Estimated by a model fitted to DFT

β-Ga2O3, C on the Ga site next to a Na_i interstitial
functional: ML-estimated HSE06
remark: shallow levels aren't counted
transition level above valence band (+2/0): 3.9 eV

wurtzite GaN, Na_Ga-F_i pair
functional: surrogate HSE06
remark: shallow levels aren't counted
transition level for -2/-3 relative to the VBM: 2.14 eV

bixbyite In2O3, one Na atom in an interstitial position in the first coordination shell of Ca on the In sublattice
functional: ML-HSE06
remark: shallow levels aren't counted
ε(+1/0) − E_V: 0.32 eV

silicon, nearest-neighbour pair of substitutional Re on the Si site and Zn occupying one Si site
functional: surrogate HSE06
remark: shallow levels aren't counted
transition level above valence band (+1/0): 0.97 eV

alpha-Al2O3, Na occupying one Al site and a single Si atom replacing Al side by side
functional: ML-HSE06
remark: shallow levels aren't counted
transition level above valence band (-1/-3): 7.71 eV

bulk 2H-MoS2, Ba on the Mo site paired with interstitial H
functional: estimated HSE06
remark: shallow levels aren't counted
location of ε(0/-1) above the valence band edge: 0.37 eV

monoclinic HfO2, nearest-neighbour pair of Na on the Hf sublattice and a vacant Hf site
functional: ML-HSE06
remark: shallow levels aren't counted
-1/-3 level, VBM-referenced: 1.88 eV

zinc-blende ZnS in F-43m, nearest-neighbour configuration of Sc substituting for Zn and Si occupying one Zn site
functional: surrogate HSE06
remark: shallow levels aren't counted
location of ε(+1/0) above the valence band edge: 3.15 eV

rhombohedral perovskite LaAlO3, C_O-Mg_Al pair
functional: surrogate HSE06
remark: shallow levels aren't counted
-1/-2 thermodynamic level (from VBM): 3.31 eV

wurtzite ZnO, Ga on O's site next to interstitial K
functional: ML-HSE06
remark: shallow levels aren't counted
+4/+2 level relative to the VBM: 0.54 eV

4H-SiC in P63mc, substitutional Ge on the C sublattice next to a S_C substitution
functional: surrogate HSE06
remark: shallow levels aren't counted
ε(+2/+1) above the valence band maximum: 2.6 eV

α-quartz SiO2, K_i interstitial beside a chromium interstitial
functional: ML-HSE06
remark: shallow levels aren't counted
ε(+2/+1) referenced to the valence band edge: 3.49 eV

β-Si3N4 in P63/m, N_Si-P_Si pair
functional: ML-estimated HSE06
remark: shallow levels aren't counted
position of the 0/-1 level above the VBM: 3.14 eV

diamond, Mg_C-Mn_i pair
functional: estimated HSE06
remark: shallow levels aren't counted
transition level above valence band (0/-1): 3.64 eV

wurtzite AlN, Hf on Al's site next to Ta on Al's site
functional: ML-HSE06
remark: shallow levels aren't counted
transition level above valence band (+1/0): 4.36 eV

alpha-CaF2, nearest-neighbour pair of As substituting for Ca and an extra Cu atom between lattice sites
functional: ML-predicted HSE06
remark: shallow levels aren't counted
+2/0 thermodynamic level (from VBM): 4.93 eV

zinc-blende GaAs, Cu_Ga-Mn_Ga pair
functional: surrogate HSE06
remark: shallow levels aren't counted
transition level for -2/-3 relative to the VBM: 1.05 eV

ZrSiO4 in I41/amd, Nb on Zr's site next to interstitial Zr
functional: estimated HSE06
remark: shallow levels aren't counted
position of the +2/+1 level above the VBM: 4.4 eV

HfZrO4 in Pc, interstitial C next to interstitial K, an ordered alloy
functional: ML-predicted HSE06
remark: shallow levels aren't counted
+1/-1 thermodynamic level (from VBM): 3.47 eV

rutile SnO2, one Zn atom in place of a host Sn atom and one F atom in an interstitial position side by side
functional: surrogate HSE06
remark: shallow levels aren't counted
0/-1 ionization level above the VBM: 0.92 eV

orthorhombic Si2N2O, Al on Si's site next to Lu on Si's site
functional: ML-HSE06
remark: shallow levels aren't counted
thermodynamic charge transition level (+1/0) from the valence band: 0.37 eV

zinc-blende CdTe in F-43m, I occupying one Te site next to an extra Cu atom between lattice sites
functional: ML-HSE06
remark: shallow levels aren't counted
(+2/0) level measured from the valence band maximum: 1.42 eV

bulk hexagonal BN, nearest-neighbor pair of a Lu atom occupying a B site and La replacing a B atom
functional: ML-estimated HSE06
remark: shallow levels aren't counted
transition level above valence band (+2/+1): 0.74 eV

fluorite CeO2, Si at a site normally held by Ce and the Cu_Ce substitutional defect side by side
functional: ML-predicted HSE06
remark: shallow levels aren't counted
transition level for +1/0 relative to the VBM: 0.76 eV